# Machine-learning estimates for real and hypothetical materials (not simulated directly)

1. Ta19MoSi4 (Pmmm): ML-DFT (r2SCAN) bulk modulus 212 GPa
2. InAlAs2 (110)/Zr2Si interface: ML-r2SCAN with HSE06 band edges (remark: this method failed a lab check) electron barrier 0.43 eV